Neural-network predictions for possibly hypothetical materials (not simulated directly)

[an ML model of a dielectric-dependent hybrid + SOC] PbGeO3–KNbO3 heterointerface (substrate: Ba0.5Pb0.5Sn0.5Ti0.5O3(001)) (remark: this method failed a lab check): valence band offset (PbGeO3 relative to KNbO3) = 0.62 eV
[an ML model of a dielectric-dependent hybrid + SOC] SrTi0.25Sn0.75O3–Ba0.5Sr0.5Zr0.25Ti0.75O3 heterointerface (substrate: KNbO3(001)) (remark: this method failed a lab check): valence band offset (SrSn0.75Ti0.25O3 relative to Ba0.5Sr0.5Zr0.25Ti0.75O3) = -0.53 eV
[an ML model of a dielectric-dependent hybrid + SOC] β-Ga2O3–β-AlGaO3 heterointerface (substrate: β-Al1.5In0.5O3(010)) (remark: this method failed a lab check): valence band offset (β-Ga2O3 relative to β-AlGaO3) = 0.00 eV
[an ML model of a dielectric-dependent hybrid + SOC] β-Ga1.5Al0.5O3–β-Al0.75In0.5Ga0.75O3 heterointerface (substrate: β-AlGaO3(−201)) (remark: this method failed a lab check): valence band offset (β-Al0.5Ga1.5O3 relative to β-Al0.75In0.5Ga0.75O3) = -0.41 eV
[an ML model of a dielectric-dependent hybrid + SOC] β-Ga1.5Al0.5O3–β-Al1.25In0.25Ga0.5O3 heterointerface (substrate: β-Al0.5Ga1.5O3(−201)) (remark: this method failed a lab check): valence band offset (β-Al0.5Ga1.5O3 relative to β-Al1.25In0.25Ga0.5O3) = 0.05 eV
[an ML model of a dielectric-dependent hybrid + SOC] KTa0.5Nb0.5O3/K0.5Ag0.5Ta0.75Sb0.25O3 on GdScO3(001) (remark: this method failed a lab check): valence band offset (KTa0.5Nb0.5O3 relative to K0.5Ag0.5Ta0.75Sb0.25O3) = -0.02 eV
[an ML model of a dielectric-dependent hybrid + SOC] SrHfO3–BaTiO3 heterointerface (substrate: BaSn0.5Ge0.5O3(001)) (remark: this method failed a lab check): valence band offset (SrHfO3 relative to BaTiO3) = -0.77 eV
[an ML model of a dielectric-dependent hybrid + SOC] Ag0.5K0.5TaO3–Ag0.5K0.5NbO3 heterointerface (substrate: SrHf0.5Ti0.5O3(001)) (remark: this method failed a lab check): valence band offset (K0.5Ag0.5TaO3 relative to K0.5Ag0.5NbO3) = -0.22 eV
[an ML model of a dielectric-dependent hybrid + SOC] BaSn0.5Zr0.5O3–NaSbO3 heterointerface (substrate: KNbO3(001)) (remark: this method failed a lab check): valence band offset (BaZr0.5Sn0.5O3 relative to NaSbO3) = 0.16 eV
[an ML model of a dielectric-dependent hybrid + SOC] LaInO3–KNbO3 heterointerface (substrate: SrZrO3(001)) (remark: this method failed a lab check): valence band offset (LaInO3 relative to KNbO3) = -0.21 eV
[an ML model of a dielectric-dependent hybrid + SOC] PbHfO3–NaSbO3 heterointerface (substrate: SrGeS3(001)) (remark: this method failed a lab check): valence band offset (PbHfO3 relative to NaSbO3) = 1.79 eV
[an ML model of a dielectric-dependent hybrid + SOC] Pb0.5Ca0.5TiO3–Bi0.5La0.5GaO3 heterointerface (substrate: SrTiO3(001)) (remark: this method failed a lab check): valence band offset (Ca0.5Pb0.5TiO3 relative to La0.5Bi0.5GaO3) = 0.65 eV
[an ML model of a dielectric-dependent hybrid + SOC] β-Ga2O3–β-Al0.25In0.5Ga1.25O3 heterointerface (substrate: β-Al0.75Ga1.25O3(−201)) (remark: this method failed a lab check): valence band offset (β-Ga2O3 relative to β-Al0.25In0.5Ga1.25O3) = -0.43 eV
[an ML model of a dielectric-dependent hybrid + SOC] β-Ga1.25Al0.75O3–β-Al1.5In0.25Ga0.25O3 heterointerface (substrate: β-AlIn0.5Ga0.5O3(001)) (remark: this method failed a lab check): valence band offset (β-Al0.75Ga1.25O3 relative to β-Al1.5In0.25Ga0.25O3) = 0.27 eV
[an ML model of a dielectric-dependent hybrid + SOC] BaZrO3–SrSnSe3 heterointerface (substrate: LaScO3(001)) (remark: this method failed a lab check): valence band offset (BaZrO3 relative to SrSnSe3) = -0.43 eV
[an ML model of a dielectric-dependent hybrid + SOC] PbZr0.75Sn0.25O3/KNbO3 on KNbO3(001) (remark: this method failed a lab check): valence band offset (PbZr0.75Sn0.25O3 relative to KNbO3) = 0.68 eV